Estimated by a model fitted to DFT

Calculations on a hexagonal ZrTe (11-20)/tetragonal Tb2O2Te (101) stack with estimated r²SCAN+rVV10 (remark: this method failed a lab check: work of separation) yield a work of separation per unit area of 1.4 J/m2.

With estimated r²SCAN+rVV10, we obtain for a hexagonal MgB2 (10-11)/orthorhombic Ni2Si (001) stack a work of separation per unit area of 3.05 J/m2.

With estimated r²SCAN+rVV10, we obtain for a hexagonal HfB2 (11-20)/tetragonal CaGeN2 (001) stack (remark: this method failed a lab check: work of separation) a work of separation per unit area of 3.48 J/m2.

With estimated r²SCAN+rVV10, we obtain for a cubic Ir (100)/tetragonal Cu2WS4 (001) stack (remark: this method failed a lab check: work of separation) a work of separation per unit area of 1.95 J/m2.

With estimated r²SCAN+rVV10, we obtain for a cubic Ba2MgWO6 (100)/cubic RbGeI3 (100) stack a work of separation per unit area of 0.78 J/m2.

With estimated r²SCAN+rVV10, we obtain for a cubic PtP2 (100)/rhombohedral Ba2NF (10-14) stack a work of separation per unit area of 2.12 J/m2.

With estimated r²SCAN+rVV10, we obtain for the Ce (111)/scheelite-type CaMoO4 (112) interface (remark: this method failed a lab check: a work of adhesion's change between two substrates) an interface separation energy of 2.05 J/m2.

With estimated r²SCAN+rVV10, we obtain for a hexagonal Ta2AlC (0001)/cubic HfN (100) stack a work of separation per unit area of 3.13 J/m2.